Estimated by a model fitted to DFT

We ran surrogate DFT-HSE06 on La on the In site paired with Ga on the In site in cubic indium oxide (remark: shallow levels aren't counted) and found that its (0/+) defect level above the top of the valence band is 0.6 eV.
We ran ML-estimated DFT-r2SCAN on diffusion of the Te_{O}-V_{O} complex in hexagonal lanthanum oxide (+2 charge state) and found that its migration barrier is 2.36 eV.
When interstitial N next to interstitial Na in monoclinic HfO2 (P21/c) is calculated with estimated DFT-HSE06 (remark: shallow levels aren't counted), the (0/2+) defect level above the top of the valence band is 2.26 eV.
We ran surrogate DFT-HSE06 on As on N's site next to interstitial Na in wurtzite GaN (P63mc) (remark: shallow levels aren't counted) and found that its (+/2+) defect level below the bottom of the conduction band is 3.18 eV.
We ran ML-estimated DFT-HSE06 on Ga on Sc's site next to interstitial C in cubic Sc2O3 (Ia-3) and found that its binding energy for neutral defects (> 0 is attractive) is 0.77 eV.
When Y on the Zr site paired with Te on the O site in monoclinic zirconia (No. 14) is calculated with ML-DFT-HSE06 (remark: shallow levels aren't counted), the (+/3+) defect level above the top of the valence band is 1.38 eV.
We ran surrogate DFT-HSE06 on interstitial F paired with interstitial Be in bixbyite yttrium oxide and found that its binding energy for (Be_{i}–F_{i})^{+} from Be_{i}^{2+} + F_{i}^{-} (> 0 is attractive) is 0.95 eV.
When Li on Ga's site next to Mo on Ga's site in beta-Ga2O3 (C2/m) is calculated with ML-DFT-HSE06, the binding energy for Fermi level in the middle of the gap (> 0 is attractive) is 1.87 eV.